crystal	space group	functional	result
holmium boride HoB6	Cc	ML-r2SCAN meta-GGA	mean linear thermal expansion at 300 K 5 ppm/K
intermetallic Co2FeZn	Fm-3m	ML-r2SCAN meta-GGA	mean linear thermal expansion at 300 K 12 ppm/K
Pt5In3	Pbam	ML-r2SCAN, quasi-harmonic to first order	mean linear thermal expansion at 300 K by r2SCAN 12 10⁻⁶/K
BeSiAs2	I-42d	ML-r2SCAN, quasi-harmonic to first order	mean linear thermal expansion at 300 K by r2SCAN 5 10⁻⁶/K
PSe	P-3m1	ML-r2SCAN+rVV10	mean linear thermal expansion at 300 K 18 ppm/K
iridium molybdenum carbide Ir2MoC3	P-3m1	ML-r2SCAN, quasi-harmonic to first order	mean linear thermal expansion at 300 K by r2SCAN 6 10⁻⁶/K
lanthanum iridium boride LaIr3B	Pm-3m	ML-r2SCAN meta-GGA	mean linear thermal expansion at 300 K 8 ppm/K
strontium aluminum oxide Sr6Al7O16	I-43d	ML-r2SCAN meta-GGA	mean linear thermal expansion at 300 K 7 ppm/K